Estimates from a network trained on simulations for real and hypothetical materials:

formula  space group  theory  result
Cd1 K2 Te2  #72  ML-r2SCANh  ion-clamped dielectric constant 4.41
LiNaLaTaO5  Pna21  ML-DFT (r2SCAN)  electronic dielectric permittivity εel (r2SCAN meta-GGA) 3.71
Hf2 Mg3 O9 Pd1  #8  ML-DFT (r2SCAN)  ion-clamped dielectric constant 4.62
Ni(OH)Cl  R3m  ML-HSE06, on the structure from r2SCAN+U  ion-clamped dielectric constant 3.36
ordered Ba1.5Sr0.5AgSb  #1  ML-hybrid DFT (HSE06)  ion-clamped dielectric constant 14.9
In1 S2 Tl1  #140  ML-r2SCAN and r2SCAN+rVV10  ion-clamped dielectric constant 7.34
Fe1 La4 O12 Sc3  #185  ML-HSE06, on the structure from r2SCAN+U  ion-clamped dielectric constant 4.14
Be1 Hg1 S4 Zn2  #121  ML-r2SCAN and r2SCAN+rVV10  ion-clamped dielectric constant 5.99
Ga2S3  Cc  ML-DFT (r2SCAN)  ion-clamped dielectric constant 5.48
Ba3Cu2Sc2O5S2  I4/mmm  ML-DFT (r2SCAN)  ion-clamped dielectric constant 5.32
Dy1 Mo2 O8 Rb1  #13  ML-hybrid DFT (HSE06)  ion-clamped dielectric constant 3.37
Cr1 F6 Sc1  #139  ML-hybrid DFT (HSE06)  ion-clamped dielectric constant 2.23
Ca2 Ga2 O5  #19  ML-hybrid DFT (HSE06)  ion-clamped dielectric constant 3.29
MgSb2Te4  R-3m  ML-hybrid DFT (HSE06)  ion-clamped dielectric constant 18.8
F6 In1 Pb1 Sc1  #156  ML-r2SCAN and r2SCAN+rVV10  ion-clamped dielectric constant 3.15
ordered SnTe0.2S0.8  #82  ML-DFT (r2SCAN)  ion-clamped dielectric constant 11.4
Ba1 Cd1 O4 Si1  #40  ML-hybrid DFT (HSE06)  ion-clamped dielectric constant 3.05
Cu1 Ga1 Te4 Zn2  #121  ML-HSE06, on the structure from r2SCANh  ε∞ (HSE06) 8.4
Fe1 O12 P3 Sc1 Tm1  #176  ML-hybrid DFT (HSE06)  ion-clamped dielectric constant 3.04
Cs7 Sb1 Te2  #148  ML-hybrid DFT (HSE06)  ion-clamped dielectric constant 4.59
Cd1 S17 Se1 V9 Zn1  #4  ML-DFT (r2SCAN)  electronic dielectric permittivity εel (r2SCAN meta-GGA) 11.6
Li2 Se3 Sn2  #14  ML-hybrid DFT (HSE06)  ion-clamped dielectric constant 8.7
Ga1 In1 Se3  #159  ML-r2SCAN and r2SCAN+rVV10  ion-clamped dielectric constant 7.39
Ge1 Mg1 Se1  #156  ML-r2SCAN and r2SCAN+rVV10  ion-clamped dielectric constant 8.8
Ge19 S22  #38  ML-DFT (r2SCAN)  ion-clamped dielectric constant 10.1
H10C6IN2ClO  P-1  ML-DFT (r2SCAN)  electronic dielectric permittivity εel (r2SCAN meta-GGA) 3.02
Cl1 Cr1 O1  #59  ML-DFT (r2SCAN)  ion-clamped dielectric constant 4.31
Ba3SrV4Zn4F24  P312  ML-hybrid DFT (HSE06)  ion-clamped dielectric constant 2.25
Mg1 O7 V2 Zn1  #5  ML-hybrid DFT (HSE06)  ion-clamped dielectric constant 3.70
Ba3 Ca12 Se20 Sr4 Zn1  #166  ML-DFT (r2SCAN)  electronic dielectric permittivity εel (r2SCAN meta-GGA) 5.05
Ag5 Al1 F12 Mn2  #2  ML-HSE06, on the structure from r2SCAN+U  ion-clamped dielectric constant 2.73
Cd2 Ge1 Rb4 Se4 Te4  #164  ML-DFT (r2SCAN)  ion-clamped dielectric constant 6.58